Crystal; Symmetry; Method; Result
Ba6Am2W3O18; R-3m; ML-r2SCAN meta-GGA; high-frequency dielectric constant 5.0
Fr2LiAsS4; P-1; ML-r2SCAN meta-GGA; electronic contribution to the dielectric constant from r2SCAN 3.7
NdOBr; P4/nmm; ML-HSE06 hybrid DFT; high-frequency dielectric constant 4.1
Ac2ZnSe4; Fd-3m; ML-r2SCAN+rVV10 and PBEsol+U; high-frequency dielectric constant 6.8
Fr2CrSe2; Ibam; ML-HSE06 hybrid DFT; high-frequency dielectric constant 4.4
Ca4ZnAl7O3(BO3)8F; R3; ML-r2SCAN meta-GGA; high-frequency dielectric constant 2.5
KTl2Sc3F12; R-3m; ML-r2SCANh; high-frequency dielectric constant 2.4
NaLiB2O4; P21; ML-HSE06 hybrid DFT; high-frequency dielectric constant 2.4
Cs2Ba2AsAt3; R3c; ML-HSE06 hybrid DFT; high-frequency dielectric constant 4.3
NaCr2VO6; Pccn; ML-HSE06 hybrid DFT; high-frequency dielectric constant 4.5
RbBaBiO4; I4mm; ML-PBE0; high-frequency dielectric constant 3.8
LuNbO4; P2/c; ML-r2SCAN meta-GGA; electronic contribution to the dielectric constant from r2SCAN 4.7
BaCuPdO4; Imma; ML-r2SCAN+U and HSE06; high-frequency dielectric constant 5.3
Li8As2Se; I41md; ML-r2SCAN meta-GGA; high-frequency dielectric constant 6.1
Mg2Al4Si5O18; Cccm; ML-HSE06 hybrid DFT; high-frequency dielectric constant 2.3
BiSbSe3; Pnma; ML-HSE06 hybrid DFT; high-frequency dielectric constant 14
CsPbVSe4; Pnma; ML-HSE06 hybrid DFT; high-frequency dielectric constant 6.5
LaAlInBr6Cl; P4122; ML-HSE06 hybrid DFT; high-frequency dielectric constant 3.4
BaHgSiSe4; Ama2; ML-r2SCAN meta-GGA; electronic contribution to the dielectric constant from r2SCAN 5.9
BaLaLuPbO6; C2/m; ML-r2SCAN meta-GGA; high-frequency dielectric constant 4.6
Ba3ScCrO6; R-3c; ML-r2SCAN+U and HSE06; high-frequency dielectric constant 4.1
CaLaO2(O2); P32; ML-HSE06 hybrid DFT; high-frequency dielectric constant 3.4
TlLa8Ga3N12; P-1; ML-HSE06 hybrid DFT; high-frequency dielectric constant 7.2
KLa2AuO5; P4/mbm; ML-r2SCAN meta-GGA; electronic contribution to the dielectric constant from r2SCAN 4.7
MgTi2CdS4O10; I-42d; ML-r2SCAN meta-GGA; electronic contribution to the dielectric constant from r2SCAN 4.0
SrBi2O4; P-4; ML-PBEsol+U; high-frequency dielectric constant 4.8
K4Be3O5; C2/c; ML-r2SCANh; high-frequency dielectric constant 2.5
K2Al2P2O7; Imm2; ML-r2SCAN meta-GGA; high-frequency dielectric constant 2.4
ZnInAlSe2S2; P1; ML-HSE06 hybrid DFT; high-frequency dielectric constant 5.5
Cs4UBr7; C2/m; ML-HSE06 hybrid DFT; high-frequency dielectric constant 2.7
LaAlO3; C2/c; ML-PBE0; high-frequency dielectric constant 3.2
Cu2SiO4; Fd-3m; ML-r2SCAN+U and HSE06; high-frequency dielectric constant 4.0